README: all listed values are machine-learned estimates of what the stated method would give and should not be cited as calculations or measurements. Some random noise has been added.

The predicted minimum segregation energy (interface minus semiconductor interior, at the most favourable site) for an interstitial chromium atom at the interface between gold (fcc) and silicon(100) (remark: an idealized interface), using ML-estimated r2SCAN meta-GGA, is -0.48 eV.
[ML-estimated HSE06 hybrid DFT] The binding energy of the complex (positive = bound) for neutral defects for vanadium in an interstitial position next to W incorporated on the Hf sublattice in monoclinic HfO2 is 3.7 eV.
With exchange and correlation described by ML-estimated r²SCAN+rVV10, the work of separation after relaxation for the tungsten(110)-on-zirconium carbide (110) interface carrying an amount of fluorine equivalent to 1/4 ML (remark: this method has passed no lab check, and failed one on pairs that react) is 3.07 J/m2.
ML-estimated r2SCAN meta-GGA predicts the dopant segregation energy (best interface site relative to the semiconductor interior, negative if the interface is preferred) for magnesium at a site normally held by Si at the buried interface of a-ScTaO4-covered silicon(100) (remark: an idealized interface; a learned potential made the glass) to be -3.3 eV.
For a system consisting of interstitial ruthenium at the junction of gadolinium and silicon(100) (remark: an idealized interface), the ML-estimated r2SCAN meta-GGA bulk-to-interface segregation energy is -2.5 eV.
We report the ML-estimated r2SCAN meta-GGA segregation energy (minimum dopant energy over interface sites minus its energy within the semiconductor) for an interface between ruthenium and silicon(110) containing tin substituting for Si (remark: an idealized interface) as about -0.8 eV.
